Estimates only: a machine-learned model predicted what each named method would give, and no value below is a calculation or measurement. Some random noise has been added.

With the ML-r²SCAN+rVV10 functional, the interfacial work of separation (both surfaces relaxed, impurity retained by the one that binds it more strongly) for the Cu(001)-on-CaF$_{2}$(111) interface carrying a sheet density of 1.3e15 magnesium atoms per cm² (remark: this method failed a lab check: a work of adhesion's change between two substrates) works out to 0.7 J/m^2.
The value we adopt for the ML-r²SCAN+rVV10 relaxed separation work (lower of the values for leaving the impurity on the film or on the substrate) of the interface between CoAl(110) and C54-structured TiSi$_{2}$(111) containing carbon at 11.1 atoms per nm² (remark: this method has passed no lab check, and failed one on pairs that react) is about 2.35 J/m^2.
The value we adopt for the ML-r²SCAN+rVV10 work of adhesion (energy per area to part the interface into relaxed surfaces, leaving the impurity where the energy is lower) of Sn(100) bonded to ZrN(110) with 7.3 atoms/nm² of boron in between (remark: this method has passed no lab check, and failed one on pairs that react) is 1.73 J/m^2.
If you need the relaxed work of separation for a film of Ag(111) on Zr-terminated ZrB$_{2}$(0001) with sulfur at a coverage of 0.56 ML at the interface (remark: not checked against measurements), ML-r2SCAN gives 0.5 J/m^2.
Going by ML-r2SCAN, the interfacial work of separation (both surfaces relaxed, impurity retained by the one that binds it more strongly) for a layer of Au(001) on a substrate of B-terminated NbB$_{2}$(0001) with 9.0 atoms/nm² of oxygen sandwiched between them (remark: not checked against measurements) should be 0.3 J/m^2.
With exchange and correlation described by ML-r²SCAN+rVV10, the work of adhesion (energy per area to part the interface into relaxed surfaces, leaving the impurity where the energy is lower) for TiN(001)/LaAlO$_{3}$(11$\bar{2}$0) with 2.5 chlorine atoms per square nanometre between film and substrate (remark: this method failed a lab check: a work of adhesion's change between two substrates) is 0.9 J/m^2.
The ML-r²SCAN+rVV10 data give the separation energy per unit area (after relaxation, impurity kept on the side that minimizes the energy) for the interface between Nb(110) and YF$_{3}$(010) containing nitrogen at a coverage of 0.42 ML (remark: this method failed a lab check: a work of adhesion's change between two substrates) as about 0.9 J/m^2.
